# Neural-network predictions

Compound	Space group	Case	Method	Solution energy relative to the elemental solute [eV]
Ag	-	dilute-limit As incorporation	ML-DFT (r2SCAN)	0.39
Mn	I-43m	dilute-limit Ge incorporation	ML-DFT (r2SCAN)	-0.69
Ca	C2/m	dilute-limit Ba incorporation	ML-r²SCAN+rVV10	0.54
Rh	-	dilute-limit Ga incorporation	ML-DFT (r2SCAN)	-1.23